## KNbxSb1−xO3 (x = 0.25)/NaTaxSb1−xO3 (x = 0.5) on PrScO3(001)
an ML model of a dielectric-dependent hybrid+SOC results
remark: this method failed a lab check
valence-band offset (KNb0.25Sb0.75O3 minus NaTa0.5Sb0.5O3): 0.12 eV

## β-(InxGa1−x)2O3 (x = 0.125)/β-AlGaO3 on β-Al0.75Ga1.25O3(010)
an ML model of a dielectric-dependent hybrid+SOC results
remark: this method failed a lab check
valence-band offset (β-In0.25Ga1.75O3 minus β-AlGaO3): 0.01 eV

## KTaO3/NaSbO3 on K0.5Ag0.5TaO3(001)
an ML model of a dielectric-dependent hybrid+SOC results
remark: this method failed a lab check
valence-band offset (KTaO3 minus NaSbO3): 0.40 eV

## strontium zirconate/potassium niobate on SrHfO3(001)
an ML model of a dielectric-dependent hybrid+SOC results
remark: this method failed a lab check
valence-band offset (SrZrO3 minus KNbO3): -0.76 eV

## barium titanate/LaLuxY1−xO3 (x = 0.75) on SrZr0.5Hf0.5O3(001)
an ML model of a dielectric-dependent hybrid+SOC results
remark: this method failed a lab check
valence-band offset (BaTiO3 minus LaLu0.75Y0.25O3): 0.08 eV

## YInO3/LaLuO3 on PbHfO3(001)
an ML model of a dielectric-dependent hybrid+SOC results
remark: this method failed a lab check
valence-band offset (YInO3 minus LaLuO3): -0.22 eV

## strontium germanate/sodium antimonate on SrTiO3(001)
an ML model of a dielectric-dependent hybrid+SOC results
remark: this method failed a lab check
valence-band offset (SrGeO3 minus NaSbO3): 0.94 eV

## barium titanate/SrZrxSn1−xO3 (x = 0.5) on SrTiO3(001)
an ML model of a dielectric-dependent hybrid+SOC results
remark: this method failed a lab check
valence-band offset (BaTiO3 minus SrZr0.5Sn0.5O3): 1.07 eV

## BaxSr1−xTiO3 (x = 0.5)/strontium germanate on YAl0.25Lu0.75O3(001)
an ML model of a dielectric-dependent hybrid+SOC results
remark: this method failed a lab check
valence-band offset (Ba0.5Sr0.5TiO3 minus SrGeO3): 0.11 eV

## YInO3/Sr0.5Ca0.5Sn0.25Ti0.75O3 on CaZr0.5Ge0.5O3(001)
an ML model of a dielectric-dependent hybrid+SOC results
remark: this method failed a lab check
valence-band offset (YInO3 minus Sr0.5Ca0.5Sn0.25Ti0.75O3): 0.41 eV

## lead zirconate/calcium zirconate on SrTiO3(001)
an ML model of a dielectric-dependent hybrid+SOC results
remark: this method failed a lab check
valence-band offset (PbZrO3 minus CaZrO3): 1.26 eV

## sodium niobate/calcium stannate on KTa0.5Nb0.5O3(001)
an ML model of a dielectric-dependent hybrid+SOC results
remark: this method failed a lab check
valence-band offset (NaNbO3 minus CaSnO3): 0.83 eV